# Approximate values from a learned model for possibly hypothetical materials (not calculations)

Task: estimate the ML-GGA-PBEsol result for the (101) surface of Ti2Al5P (space group Cmmm).
Answer: surface formation energy 1.46 J/m2

Q: What does ML-r2SCAN+rVV10 with HSE06 band edges give for the Ag(100)/GaS monolayer junction (remark: this method failed a lab check)?
A: The φBn is 0.45 eV.

Q: What does ML-r2SCAN and r2SCAN+rVV10 give for ScSb3Te6 (space group P21/m, monoclinic)?
A: The static dielectric constant is 43.8.

Task: estimate the ML-r²SCAN result for the neutral selenium vacancy in Ca3Hg3B2Se7 (space group Pnma, orthorhombic) (μ_Se at the Se-rich limit).
Answer: defect formation energy 1.71 eV

Task: estimate the ML-r2SCAN with HSE06 band edges result for V3Sb on CdSe(0001) (remark: this method failed a lab check).
Answer: φBn -0.35 eV

Task: estimate the ML-r2SCAN+rVV10 result for a single ruthenium impurity atom in Sb (space group R-3m, rhombohedral).
Answer: solution energy relative to the elemental solute 1.32 eV

Task: estimate the ML model of a learned potential result for glassy SiSrMgOx (Si:Sr:Mg = 79:14:7).
Answer: ρ 2.59 g/cm^3

Task: estimate the ML-HSE result for KAsO2 (space group Cc, monoclinic).
Answer: estimated band gap 4.68 eV